According to an ML model of the study of adsorption in HSE06+D4 (starting from r2SCAN's structures), a (110)-oriented Ni14 Si1 Zn1 surface [I4/mmm, tetragonal] has a S adsorption energy (HSE06+D4) of -2.5 eV.

According to ML-RPBE, a (001)-oriented As1 Pd3 Rh2 surface [P2_1, monoclinic] has a ΔE_ads(CH3) at the RPBE level of 0.9 eV.

At the ML-DFT-r2SCAN level, the (001) surface of Mn2PdZn3 [P4/mmm] shows an adsorption energy E_ads of H at the r2SCAN level of -0.3 eV.

According to an ML model of the study of adsorption in HSE06+D4 (starting from r2SCAN's structures), a (110)-oriented Heusler Ni2NbSn surface has a F adsorption energy (HSE06+D4) of -1.6 eV.

At the ML model of the study of adsorption in HSE06+D4 (starting from r2SCAN's structures) level, a (001)-oriented As2 Co1 Ru2 surface [Pnma, orthorhombic] shows a HSE06-D4 adsorption energy of OH of 0.0 eV.

At the ML-BEEF-vdW, on RPBE's structures level, a (10-10)-oriented Pt1 Y3 surface [P6_3/mmc, hexagonal] shows an adsorption energy ΔE_H calculated with the BEEF-vdW functional of -0.9 eV.

According to ML-RPBE, the (110) surface of Cd3HgTe4 [P-43m] has an E_ads(N) from RPBE of 2.5 eV.

According to ML-RPBE, a (001)-oriented Ga1 Re1 Si1 surface [P4/nmm, tetragonal] has an E_ads(C) from RPBE of 2.7 eV.